Surrogate-model predictions

Crystal & Method & Interface separation energy [J m⁻²] \\
\hline
P6/mmm MgB2(0001) on P63/mmc V2AlC(0001) & ML-estimated r2SCAN+rVV10 & 6.39 \\
trigonal Se (10$\bar{1}$0)/orthorhombic DyCl$_{3}$ (001) junction & ML-estimated r2SCAN+rVV10 & 0.12 \\